{"compound": "Fm-3m LiI (100) on top of R-3m BaNiF6 (11-20)", "method": "ML-r2SCAN+rVV10 with HSE06 band edges", "VBM of LiI relative to BaNiF6 [eV]": 3.32}
{"compound": "P63/mmc ScAl3C3 (0001) on top of F-43m CdTe (110)", "method": "ML-r2SCAN+rVV10 with HSE06 band edges", "VBM of ScAl3C3 relative to CdTe [eV]": 0.95}
{"compound": "Pnma PbBr2 (100) on top of Cmc21 SrBi2Ta2O9 (100)", "method": "ML-r2SCAN+rVV10 with HSE06 band edges", "VBM of PbBr2 relative to SrBi2Ta2O9 [eV]": 1.14}
{"compound": "P-3m1 MgO2H2 (0001) on top of R-3c Al2O3 (01-12)", "method": "ML-r2SCAN+rVV10 with HSE06 band edges", "VBM of MgO2H2 relative to Al2O3 [eV]": -1.03}
{"compound": "Pm-3m BaZrO3(100) on I4/mmm Ba2ZnN2(001)", "method": "ML-r2SCAN+rVV10 with HSE06 band edges", "VBM of BaZrO3 relative to Ba2ZnN2 [eV]": -1.72}
{"compound": "P21/m ZrS3 (001) on top of I4/mmm Ba3In2O6 (001)", "method": "ML-r2SCAN+rVV10 with HSE06 band edges", "VBM of ZrS3 relative to Ba3In2O6 [eV]": -1.13}
{"compound": "Fm-3m SnTe (100) on top of Pnma Nd2S3 (101)", "method": "ML-r2SCAN+rVV10 with HSE06 band edges", "remark": "4f levels left out", "VBM of SnTe relative to Nd2S3 [eV]": 1.43}
{"compound": "F-43m AlAs (110) on top of F-43m AlSb (110)", "method": "ML-r2SCAN+rVV10 with HSE06 band edges", "VBM of AlAs relative to AlSb [eV]": -0.63}
{"compound": "Pm-3m KZnF3 (100) on top of P63/mmc K3Sb (0001)", "method": "ML-r2SCAN+rVV10 with HSE06 band edges", "VBM of KZnF3 relative to K3Sb [eV]": -4.64}
{"compound": "P63mc InN(11-20) on R-3m RbTbS2(0001)", "method": "ML-r2SCAN+rVV10 with HSE06 band edges", "remark": "4f levels left out", "VBM of InN relative to RbTbS2 [eV]": -1.13}
{"compound": "P-4m2 AlGaAs2 (100) [zincblende (110)] on top of P-62m MgAgAs (10-10)", "method": "ML-r2SCAN+rVV10 with HSE06 band edges", "VBM of AlGaAs2 relative to MgAgAs [eV]": -0.71}
{"compound": "I4/mmm Rb2CaH4 (001) on top of Pc Ag2ZnSiS4 (010)", "method": "ML-r2SCAN+rVV10 with HSE06 band edges", "VBM of Rb2CaH4 relative to Ag2ZnSiS4 [eV]": 0.22}